crystal; space group; system; functional; frequency below which heat is carried (90%) [cm-1]
KBa2PaSe5; Immm, orthorhombic; at 300 kelvin; ML-r2SCAN meta-GGA; 120
CaMn2P2; P-3m1; at 300 K; ML-r²SCAN+rVV10; 152
BaAgNdSe3; P2_1/m, monoclinic; at 300 kelvin; ML-r²SCAN+rVV10; 90
BaCa2Ge3O9; P31m, trigonal; at 300 kelvin; ML-r2SCAN meta-GGA; 203
PbSc3(VO4)(SO4)(OH)6; R3m, rhombohedral; at 300 kelvin; ML-r²SCAN+U; 354
BaVO2(PO4); P2_1/c, monoclinic; at 300 kelvin; ML-r2SCAN meta-GGA; 199
CdAlSiO5; P-1, triclinic; at 300 kelvin; ML-r²SCAN+U; 305
LiAg3O2; Ibam; at 300 K; ML-r2SCAN meta-GGA; 199
MgInGaTe4; I-4, tetragonal; at 300 kelvin; ML-r²SCAN+rVV10; 60.3
CrBiO5; C2/c, monoclinic; at 300 kelvin; ML-r²SCAN+U; 218
SbOCl2; C2, monoclinic; at 300 kelvin; ML-r²SCAN+rVV10; 263
HgFeMoO4; I-4m2, tetragonal; at 300 kelvin; ML-r²SCAN+U; 300
AgMn2GaS4; I-42m; at 300 K; ML-r²SCAN+rVV10; 112
NaTl(SeO4)2; C2/m, monoclinic; at 300 kelvin; ML-r²SCAN+U; 230
AgGaSnS4; I-4, tetragonal; at 300 kelvin; ML-r²SCAN+rVV10; 69.3
Ga5P3Te3; Cm, monoclinic; at 300 kelvin; ML-r2SCAN meta-GGA; 100
AgSc(SO4)2; C2/m, monoclinic; at 300 kelvin; ML-r2SCAN meta-GGA; 371
BaIn2GeS6; P1, triclinic; at 300 kelvin; ML-r2SCAN meta-GGA; 92
ordered CaTe0.5Se0.5; P3m1, trigonal; at 300 kelvin; ML-r²SCAN+rVV10; 97
Cu6MnO8; P2/c, monoclinic; at 300 kelvin; ML-r²SCAN+U; 174
KAg3O2; Ibam, orthorhombic; at 300 kelvin; ML-r2SCAN meta-GGA; 170
ordered Al0.75Ga1.25O3; Cm, monoclinic; at 300 kelvin; ML-r2SCAN meta-GGA; 181
Al2MoO5; C2/c; at 300 K; ML-r²SCAN+U; 274
La6CrSn2S14; P1; at 300 K; ML-r2SCAN meta-GGA; 72.4